ML-r2SCAN predicts that CsAu3Ga2 [Pnma] has an absorption of a small sphere in water (400 to 700 nm) of 19.0 μm²/μm³.
ML-r2SCAN predicts that GaSi2Ti8 [C2/m] has an absorption of a small sphere in water (400 to 700 nm) of 13.7 μm²/μm³.
ML-r2SCAN gives Cu9GeSn2 [P4/mmm] an absorption of a small sphere in water (400 to 700 nm) of 22.8 μm²/μm³.
ML-r2SCAN gives PrTa2Ti2Co6B7 [Cmmm] an absorption of a small sphere in water (400 to 700 nm) of 12.6 μm²/μm³.
ML-r2SCAN gives AgCa3Ga8InSr2 [P-6m2] an absorption of a small sphere in water (400 to 700 nm) of 13.9 μm²/μm³.
ML-r2SCAN predicts that MgSc3Zn4 [R-3m] has an absorption of a small sphere in water (400 to 700 nm) of 16.9 μm²/μm³.
ML-r2SCAN gives Ga4Sc3Zn [R-3m] an absorption of a small sphere in water (400 to 700 nm) of 13.0 μm²/μm³.
ML-r2SCAN gives Al11BaSnV12 [Amm2] an absorption of a small sphere in water (400 to 700 nm) of 12.6 μm²/μm³.
ML-r2SCAN gives CrPdV [P3m1] an absorption of a small sphere in water (400 to 700 nm) of 10.0 μm²/μm³.
ML-r2SCAN gives La2RhNaSi4 [Amm2] an absorption of a small sphere in water (400 to 700 nm) of 16.8 μm²/μm³.
ML-r2SCAN gives BaMg4Pt3 [C2/m] an absorption of a small sphere in water (400 to 700 nm) of 22.9 μm²/μm³.
ML-r²SCAN+rVV10 predicts that In5NbPd [Cmcm] has an absorption of a small sphere in water (400 to 700 nm) of 11.3 μm²/μm³.
ML-r2SCAN gives Zn4Ge5As6Po [F-43m] an absorption of a small sphere in water (400 to 700 nm) of 7.07 μm²/μm³.
ML-r2SCAN gives Fe2MgY3Zn10 [R3m] an absorption of a small sphere in water (400 to 700 nm) of 16.2 μm²/μm³.
ML-r2SCAN predicts that Ni2Ru15Y8Zr18 [P-6m2] has an absorption of a small sphere in water (400 to 700 nm) of 11.6 μm²/μm³.
ML-r2SCAN gives IrRu4Sn3 [R-3m] an absorption of a small sphere in water (400 to 700 nm) of 12.9 μm²/μm³.